Estimates, from a fitted model

For each compound: ML-estimated Debye characteristic temperature [K]; ML-estimated bulk modulus [gigapascals]; ML-estimated volume per atom [Å³ per atom]
Eu3YGe7, 260 61 22.5
IrMoCuO, 300 232 12.59
Sb2Ge3Os (P1), 320 101 20.7
W6Ga6C, 320 196 14.97
ZnErGe2, 290 84 19.06
Al0.08Sn0.92, 180 49.7 27.0
SrZnSi (P63/mmc), 340 54 24.2
Nb0.84Mo0.16, 290 181 17.59